# Estimates from a network trained on simulations

[ML-r2SCAN with hybrid band edges] amorphous Ge0.6Mg0.4O2 on GaAs (remark: a learned potential made the glass; this method failed a lab check): electron barrier = 1.09 eV
[ML-r2SCAN with hybrid band edges] amorphous TaYO4 on 1L-MoS2 (remark: a learned potential made the glass; this method failed a lab check): electron barrier = 2.24 eV
[ML-r2SCAN with hybrid band edges] amorphous Hf0.6Mg0.4O1.6 on InSb (remark: a learned potential made the glass; this method failed a lab check): electron barrier = 3.36 eV
[ML-r2SCAN with hybrid band edges] amorphous Al0.8In0.2O1.5 on GaAs (remark: a learned potential made the glass; this method failed a lab check): electron barrier = 0.74 eV
[ML-r2SCAN with hybrid band edges] amorphous Al0.5Si0.5O0.39N0.91 on SiGe3 (remark: a learned potential made the glass; this method failed a lab check): electron barrier = 2.21 eV
[ML-r2SCAN with hybrid band edges] amorphous SiO1.22N0.52 on Ge (remark: a learned potential made the glass; this method failed a lab check): electron barrier = 3.77 eV
[ML-r2SCAN with hybrid band edges] amorphous Ga0.6Ti0.4O1.7 on 1L-WS2 (remark: a learned potential made the glass; this method failed a lab check): electron barrier = 0.59 eV
[ML-r2SCAN with hybrid band edges] amorphous BGaO3 on Ge7Sn (remark: a learned potential made the glass; this method failed a lab check): electron barrier = 2.35 eV
[ML-r2SCAN with hybrid band edges] amorphous Sr0.6Si0.4O1.4 on Ge (remark: a learned potential made the glass; this method failed a lab check): electron barrier = 2.92 eV
[ML-r2SCAN with hybrid band edges] amorphous MgO0.73N0.18 on GaN (remark: a learned potential made the glass; this method failed a lab check): electron barrier = 0.15 eV
[ML-r2SCAN with hybrid band edges] amorphous Ti2In2O7 on 4H-SiC (remark: a learned potential made the glass; this method failed a lab check): electron barrier = -0.74 eV
[ML-r2SCAN with hybrid band edges] amorphous Al2Si2O7 on Si (remark: a learned potential made the glass; this method failed a lab check): electron barrier = 2.25 eV
[ML-r2SCAN with hybrid band edges] amorphous In0.7Zn0.3O1.35 on 4H-SiC (remark: a learned potential made the glass; this method failed a lab check): electron barrier = -1.85 eV
[ML-r2SCAN with hybrid band edges] amorphous Hf0.6Y0.4O1.1N0.47 on 4H-SiC (remark: a learned potential made the glass; this method failed a lab check): electron barrier = 0.08 eV
[ML-r2SCAN with hybrid band edges] amorphous Sr0.8Ga0.2O0.8N0.2 on 3C-SiC (remark: a learned potential made the glass; this method failed a lab check): electron barrier = 0.93 eV
[ML-r2SCAN with hybrid band edges] amorphous B0.8Hf0.2O1.6 on GaN (remark: a learned potential made the glass; this method failed a lab check): electron barrier = 3.85 eV
[ML-r2SCAN with hybrid band edges] amorphous LuInO3 on 4H-SiC (remark: a learned potential made the glass; this method failed a lab check): electron barrier = -1.47 eV
[ML-r2SCAN with hybrid band edges] amorphous Si0.6Ho0.4O1.8 on InP (remark: a learned potential made the glass; this method failed a lab check; 4f levels left out): electron barrier = 3.52 eV
[ML-r2SCAN with hybrid band edges] amorphous Si0.6In0.4O1.1N0.47 on 4H-SiC (remark: a learned potential made the glass; this method failed a lab check): electron barrier = -0.53 eV
[ML-r2SCAN with hybrid band edges] amorphous InTaO4 on 4H-SiC (remark: a learned potential made the glass; this method failed a lab check): electron barrier = -0.61 eV
[ML-r2SCAN with hybrid band edges] amorphous Sc0.9Ti0.1O1.55 on GaAs (remark: a learned potential made the glass; this method failed a lab check): electron barrier = 1.76 eV
[ML-r2SCAN with hybrid band edges] amorphous Ti0.6Pr0.4O1.8 on 4H-SiC (remark: a learned potential made the glass; this method failed a lab check; 4f levels left out): electron barrier = -0.17 eV
[ML-r2SCAN with hybrid band edges] amorphous In0.8Ta0.2O1.7 on GaSb (remark: a learned potential made the glass; this method failed a lab check): electron barrier = -0.28 eV
[ML-r2SCAN with hybrid band edges] amorphous Ca0.8La0.2O1.1 on Ge (remark: a learned potential made the glass; this method failed a lab check): electron barrier = 2.19 eV
[ML-r2SCAN with hybrid band edges] amorphous Hf0.6Sc0.4O1.8 on Ge7Sn (remark: a learned potential made the glass; this method failed a lab check): electron barrier = 3.13 eV
[ML-r2SCAN with hybrid band edges] amorphous Ti0.7Ge0.3O2 on GaN (remark: a learned potential made the glass; this method failed a lab check): electron barrier = 1.05 eV
[ML-r2SCAN with hybrid band edges] amorphous B2O3 on monolayer WSe2 (remark: a learned potential made the glass; this method failed a lab check): electron barrier = 2.89 eV
[ML-r2SCAN with hybrid band edges] amorphous Ti0.9Tb0.1O1.95 on monolayer WS2 (remark: a learned potential made the glass; this method failed a lab check; 4f levels left out): electron barrier = 0.19 eV
[ML-r2SCAN with hybrid band edges] amorphous PrYO3 on GaN (remark: a learned potential made the glass; this method failed a lab check; 4f levels left out): electron barrier = 1.44 eV
[ML-r2SCAN with hybrid band edges] amorphous Ca0.8Nb0.2O1.11N0.12 on InGaSb2 (remark: a learned potential made the glass; this method failed a lab check): electron barrier = 2.41 eV
[ML-r2SCAN with hybrid band edges] amorphous Ge0.6Ba0.4O1.6 on GaN (remark: a learned potential made the glass; this method failed a lab check): electron barrier = 1.29 eV
[ML-r2SCAN with hybrid band edges] amorphous Ho2O3 on GaN (remark: a learned potential made the glass; this method failed a lab check; 4f levels left out): electron barrier = 1.23 eV